Compound, Functional, Remark, Valence-band edge of the first layer above that of the second layer [eV]
Zn0.6875Cd0.3125Se/Zn0.8125Cd0.125Mg0.0625Se on InP(001), ML-HSE06 + SOC, this method failed a lab check, 0.0
ZnSe0.875Te0.125/GaAs0.9375Sb0.0625 on GaAs(001), ML-HSE06 + SOC, this method failed a lab check, -0.7
Si0.65625Ge0.34375/Al0.75Ga0.25As on Ge(001), ML-HSE06 + SOC, this method failed a lab check, 0.6
Al0.1875Ga0.8125As/In0.1875Al0.3125Ga0.5As on GaP(001), ML-HSE06 + SOC, this method failed a lab check, 0.0
In0.875Ga0.125P/In0.375Al0.625As0.1875Sb0.8125 on InP(001), ML-HSE06 + SOC, this method failed a lab check, -1.0
In0.25Al0.5625Ga0.1875P/In0.4375Ga0.5625P on In0.3125Al0.6875P(001), ML-HSE06 + SOC, this method failed a lab check, -0.3
Si0.6875Ge0.3125/MgS on Ge(001), ML-HSE06 + SOC, this method failed a lab check, 2.3
In0.25Al0.75Sb/Zn0.375Mg0.625Te on ZnTe(001), ML-HSE06 + SOC, this method failed a lab check, 1.0